Properties predicted by machine learning for possibly hypothetical materials (not first-principles results).

ML-r2SCAN+rVV10 run on amorphous Te0.8Ge0.14As0.06 (remark: a learned potential made the glass) finished: Young's modulus = 19.2 GPa
ML-r2SCAN with hybrid band edges run on a-Ta0.6Ge0.4O2.3 in contact with single-layer WS2 (remark: a learned potential made the glass; this method failed a lab check) finished: electron barrier = 0.85 eV
ML-DFT (r2SCAN) run on Cu3SiV3 in Imm2 finished: plasma frequency = 2.49 eV
ML-r2SCAN with HSE06 band edges run on ZrOs2 in contact with InAs(001) (remark: this method failed a lab check) finished: electron barrier = -0.41 eV
ML-hybrid DFT (HSE06) run on Cl7Cs2Mn2Tl in I4/mmm finished: estimated band gap = 5.24 eV
ML-r2SCAN+U run on F10Ga4V in C2/m (remark: without LO-TO splitting) finished: top optical phonon = 566 cm-1
ML-r2SCAN+rVV10 with HSE06 band edges run on Nb(110)/wolframite-structured InTaO4(010) finished: electron barrier = 1.15 eV
ML-DFT (r2SCAN) run on Sc2Pd3 in Immm finished: shear modulus = 33.7 GPa
ML-r2SCAN+rVV10 run on P3121 Te(10-10) on Pnnm FeSe2(101) (remark: this method failed a lab check) finished: work of separation = 0.50 J/m²
ML-DFT (r2SCAN) run on elemental tin in Fd-3m, dilute Os impurity finished: heat of solution from its element = 2.92 eV
ML-r2SCAN+rVV10 run on Na2Pb2S3 in P-3m1 finished: energy of formation = -0.92 eV/atom
ML-DFT (r2SCAN) run on WTa2N in P4/nmm (remark: without LO-TO splitting) finished: top optical phonon = 584 cm-1
ML-DFT (r2SCAN) run on Nb3AgN in Cmcm finished: estimated band gap = 0.00 eV
ML-DFT (r2SCAN) run on HfIr3 in contact with ZnTe(001) finished: interface energy = 1.02 J/m²
ML-DFT (r2SCAN) run on Cd3Pb on amorphous HfO2 with 2 O/nm² between them (remark: a learned potential made the glass; this method failed a lab check) finished: effective work function = 4.54 eV
ML-r2SCAN with HSE06's shift run on amorphous Hf41Mg26Co18Si15 oxide (remark: a learned potential made the glass; this method failed a lab check) finished: estimated Tauc gap = 4.70 eV